Learned estimates of DFT results for known or invented materials (not simulated directly)

monoclinic Ga2GeO5 (space group P2/m, No. 10) by ML-r2SCAN meta-GGA → estimated bandgap 3.01 eV